Formula, Symmetry, System, Theory, Remark, Result
amorphous Ga51In49 oxide, -, -, ML-r²SCAN+rVV10, a learned potential made the glass, density ρ 6.12 g/cm^3
GaIr₂TiY, "I-4m2, no. 119", -, ML-r2SCAN meta-GGA, -, E_f -0.88 eV per atom
Ag2FeGeS4, I-42m, "S migration by the interstitial mechanism, path: the easiest", ML-HSE06 on a learned potential's paths, -, diffusion energy barrier 0.55 eV
SrFe (0001), "P6/mmm, no. 191", -, an ML model of the study of adsorption in HSE06+D4 (starting from r²SCAN's structures), -, E_ads of CO (HSE06+D4) -1.38 eV
LaScO3/AgTa0.5Nb0.5O3 on KNbO3(001), -, -, an ML model of a dielectric-dependent hybrid+SOC, this method failed a lab check, ΔEv (first layer relative to the second layer) -0.71 eV
Ge/GaAs0.875P0.125 on Si0.9375Ge0.0625(001), -, -, ML-HSE06+SOC, this method failed a lab check, ΔEc (second layer relative to the first layer) 0.02 eV
KMgAsO4, R-3, -, ML-HSE06 hybrid DFT, -, electronic part of the relative permittivity (εel) 2.54
melt-quenched amorphous Sr₂₃.₂Si₁₈Ta₂.₆O₃₇.₁N₁₉.₁, -, -, an ML model of a learned potential, -, density ρ 4.15 g/cm^3